Learned estimates of DFT results for materials that may not exist (not first-principles results).

1. amorphous Sr88Y12 oxide: ML-r2SCAN+rVV10 (remark: a learned potential made the glass) formation energy per atom (E_form) -2.99 eV atom⁻¹
2. CdRh2O4 in P2/m, No. 10, (12-2) facet: ML-r2SCAN+U surface energy per unit area 1.32 J m⁻²
3. SiO2–Y2O3–Sc2O3–Al2O3 glass (49.6 mol% SiO2, 24.1 mol% Y2O3, 13.5 mol% Sc2O3, 12.8 mol% Al2O3): ML-r2SCAN (remark: a learned potential made the glass) formation energy per atom (ΔE_f) -3.39 eV atom⁻¹
4. Au in contact with GaN(10-10): ML-r2SCAN with HSE06 band edges (remark: this method failed a lab check) φ_Bn 1.38 eV
5. B2C93N5 glass (at.%, density 2.846 g/cm³): ML-r2SCAN+rVV10 (remark: a learned potential made the glass) elastic modulus 547 GPa
6. Ba12SrAu5 in Immm, No. 71, migration of the Ba vacancy, path: the easiest: ML-r2SCAN on a learned potential's paths migration barrier 0.53 eV
7. Si0.88Mg0.12ON0.59 glass: ML-r2SCAN+rVV10 (remark: a learned potential made the glass) density 2.68 g cm⁻³
8. La2Cu17 in R-3m, No. 166: ML-r2SCAN, quasi-harmonic to first order r2SCAN-calculated average linear thermal expansivity at T = 300 K 15.3 10⁻⁶/K